Neural-network predictions for known or invented materials (not simulated directly):

orthorhombic Sm₂CeS₅(1 0 1) surface in Pnma, No. 62 by ML-r2SCAN+rVV10 (remark: 4f levels left out) -> ionization potential 5.7 eV
NaLaO2 in R-3m, (01-18) surface by ML-r2SCAN+rVV10 -> ionization potential 4.0 eV
monoclinic CuCdBiS₃(0 1 0) surface in Cm, No. 8 by ML-r²SCAN -> ionization potential 4.9 eV
orthorhombic MgZn₂Si₃Se₉(0 1 0) surface in Pca2₁, No. 29 by ML-r²SCAN -> ionization potential 6.1 eV
triclinic Na₈Ta₃Nb₃O₁₉(1 0 0) surface in P1, No. 1 by ML-r²SCAN -> ionization potential 5.3 eV
orthorhombic Sr₂ZnSbP(0 1 0) surface in Cmc2₁, No. 36 by ML-r2SCAN+rVV10 -> ionization potential 2.6 eV
tetragonal ZrOSe(0 0 1) surface in P4/nmm, No. 129 by ML-r²SCAN -> ionization potential 6.5 eV
orthorhombic PbTa₂Se₆(0 0 1) surface in Pnma, No. 62 by ML-PBEsol -> ionization potential 5.4 eV